Machine-learning estimates, not calculations

[estimated r2SCAN+rVV10] ScSe (100) [Fm-3m]/BeO (10-10) [P63mc] junction (remark: this method failed a lab check: work of separation): work of separation = 0.41 J/m²
[estimated r2SCAN+rVV10] Cu2GeTe3 (121) [Imm2]/Bi2MgO6 (101) [P42/mnm] junction (remark: this method failed a lab check: work of separation): work of separation = 1.7 J/m²
[estimated r2SCAN+rVV10] P6/mmm YCo5(11-21) on Im-3m W(100): work of separation = 4.92 J/m²
[estimated r2SCAN+rVV10] WN (0001) [P-6m2]/BaAg2 (112) [Imma] junction: work of separation = 2.75 J/m²
[estimated r2SCAN+rVV10] Ce(001) on NiSi(111) (MnP structure) (remark: this method has passed no lab check, and failed one on pairs that react): work of separation = 3.24 J/m²
[estimated r2SCAN+rVV10] RbSmS2 (10-14) [R-3m]/Mg3Sb2 (0001) [P-3m1] junction: work of separation = 0.85 J/m²
[estimated r2SCAN+rVV10] Pm-3m VRh3(111) on R-3m NaErS2(10-14) (remark: this method failed a lab check: work of separation): work of separation = 1.57 J/m²
[estimated r2SCAN+rVV10] BN (0001) [P63/mmc]/PbSe (110) [Fm-3m] junction: work of separation = 0.33 J/m²
[estimated r2SCAN+rVV10] CuAlS2 (110) [I-42d]/HfO2 (100) [P42/nmc] junction: work of separation = 1.88 J/m²
[estimated r2SCAN+rVV10] P4/nmm ZrS(001) on R-3c Ga2O3(01-12) (remark: this method failed a lab check: work of separation): work of separation = 1.5 J/m²
[estimated r2SCAN+rVV10] LaPt2 (111) [Fd-3m]/PbTiO3 (110) [Pm-3m] junction (remark: this method failed a lab check: work of separation): work of separation = 2.17 J/m²
[estimated r2SCAN+rVV10] P63/mmc Ho(10-10) on R-3c Zr3O(10-11): work of separation = 3.12 J/m²